Estimates, from a fitted model

# ML-estimated band gap [eV]; ML-estimated room-temperature thermal conductivity [W/(m K)]
Mn0.7Co0.3S = 1.94 2.6
Na0.98K0.02F = 10.91 12
Cs3Cd3Br11Cl2 = 3.40 0.41
Cs2AgBi0.11Sb0.89Br6 = 2.14 0.37
LiSn2N3 = 2.04 20
Ca2Sc0.96Bi0.04SbO6 = 3.59 3.9
Cs3SiBr3O11 = 5.38 0.8
Ca3Ti2Si2.95V0.05O12 = 1.83 4.2
AgHg0.02Cd0.98AsS3 = 2.11 0.52
AgBiBr4 = 2.42 0.25
CsTl0.89Br0.18Cl2.82 = 2.39 0.39
Sr8.007Ge2.043Bi7.699Ga0.25Se24 = 0.78 0.45
EuAlGeH = 0.67 4.1
Bi2S0.2Se2.8 = 0.51 0.76
Cu3PS1.06Se2.94 = 1.59 1.5
Sr4InAgSe6 = 2.21 0.65